Within ML-HSE06 hybrid DFT, KFeAsO4 (Pnma) is found to have an estimated Eg of 2.90 eV.
Zr12BC6N5 (P-3m1) was studied in ML-HSE06 hybrid DFT, where its estimated Eg equals 0.00 eV.
Within ML-HSE06 hybrid DFT, Hg2TeF6 (C2/m) is found to have an estimated Eg of 1.33 eV.
Ca2YTaO6 (P21/c) was studied in an ML model of an optimally tuned hybrid with spin-orbit coupling, where its estimated Eg equals 6.47 eV.
Ba3TaSbO7 (I4mm) was studied in ML-HSE06 hybrid DFT, where its estimated Eg equals 1.91 eV.
Within ML-HSE06 hybrid DFT, PbSbY2O5F (P42/m) is found to have an estimated Eg of 2.96 eV.
Within ML-HSE06 hybrid DFT, Mg2Cr3P3O15 (P-1) is found to have an estimated Eg of 2.11 eV.
Zr2Ga2PtAu (P63mc) was studied in ML-HSE06 hybrid DFT, where its estimated Eg equals 0.00 eV.
Within ML-HSE06 hybrid DFT, Tl3Cu2Br2Cl5 (I4/mmm) is found to have an estimated Eg of 0.12 eV.
Within ML-HSE06 hybrid DFT, RbPtPaTe3 (Cmcm) is found to have an estimated Eg of 1.00 eV.
Nd2GeS (Cmcm) was studied in ML-HSE06 hybrid DFT (remark: 4f levels left out), where its estimated Eg equals 0.00 eV.
Cd7BeTe8 (F-43m) was studied in ML-DD-r2SCANH with spin-orbit coupling, where its estimated Eg equals 1.73 eV.
YCu3Sc2S6 (R3) was studied in ML-HSE06 hybrid DFT, where its estimated Eg equals 2.17 eV.
Within ML-HSE06 hybrid DFT, TaNi5Zn2 (I4/mmm) is found to have an estimated Eg of 0.00 eV.
FrSbSe2 (R-3m) was studied in an ML model of an optimally tuned hybrid with spin-orbit coupling, where its estimated Eg equals 1.15 eV.
Within ML-HSE06 hybrid DFT, Ba3Ge4Se (Fm-3m) is found to have an estimated Eg of 1.23 eV.
Within ML-GW (G₀W₀@r2SCAN), NaMoO3F (I-43m) is found to have an estimated Eg of 6.55 eV.
LiBiTeSe (R3m) was studied in ML-HSE06 hybrid DFT, where its estimated Eg equals 1.61 eV.
Within ML-HSE06 hybrid DFT, Sr6K2O9Te (Fm-3m) is found to have an estimated Eg of 3.44 eV.
Within ML-HSE06 hybrid DFT, Bi10TiO9Br10 (P-4) is found to have an estimated Eg of 1.02 eV.
Within ML-HSE06 hybrid DFT, Cr4SnGe2MoO16 (Pnma) is found to have an estimated Eg of 1.93 eV.
Within ML-HSE06 hybrid DFT, Ge13H10O3Te4 (P-1) is found to have an estimated Eg of 1.28 eV.
Within ML-HSE06 hybrid DFT, MgCdAsCl (I212121) is found to have an estimated Eg of 1.94 eV.
Within ML-GW (G₀W₀@r2SCAN), LiBe2AlS4 (R3m) is found to have an estimated Eg of 3.87 eV.
Cs6KInGeMo3Se16 (P21) was studied in ML-HSE06 hybrid DFT, where its estimated Eg equals 1.87 eV.
Within ML-HSE06 hybrid DFT, PdGe3S6 (R-3) is found to have an estimated Eg of 1.32 eV.
Within ML-HSE06 hybrid DFT, AgLaSn (Pnma) is found to have an estimated Eg of 0.00 eV.
SrIn2GeO6 (P21/c) was studied in ML-HSE06 hybrid DFT, where its estimated Eg equals 3.46 eV.
Er2Al9Ga22Au2 (R-3m) was studied in ML-HSE06 hybrid DFT (remark: 4f levels left out), where its estimated Eg equals 0.00 eV.
Within ML-HSE06 hybrid DFT, Cs2MnTiBr6 (P-1) is found to have an estimated Eg of 2.67 eV.
Au2InAsSe4 (P1) was studied in ML-HSE06 hybrid DFT, where its estimated Eg equals 1.28 eV.
MgSb(PO4)2 (P21/m) was studied in ML-HSE06 hybrid DFT, where its estimated Eg equals 0.88 eV.